Output of a DFT surrogate for possibly hypothetical materials

Compound, Method, Interface dipole potential step ΔV [eV]
face-centered cubic Al(110)/orthorhombic Pb2OClF(010), ML-r2SCAN+rVV10, 0.05
"rhombohedral Te4O9(0001)/B3 AlSb(111)B, coincidence cell 2", ML-r2SCAN+rVV10, -0.23
P21/m ZrTe3(001) on P63/mmc WS2(0001), ML-r2SCAN+rVV10, -0.08
face-centered cubic Pd(100)/trigonal SrMg2Sb2(0001), ML-r2SCAN+rVV10, 1.80
cubic GaP(110)/cubic RbBr(110), ML-r2SCAN+rVV10, 1.75
R-3m MgCN2(01-12) on F-43m AlP(110), ML-r2SCAN+rVV10, -1.82
hexagonal Na3As(10-11)/cubic PtP2(110), ML-r2SCAN+rVV10, -2.73
Im-3m W(110) on Fdd2 PtF4(110), ML-r2SCAN+rVV10, -3.36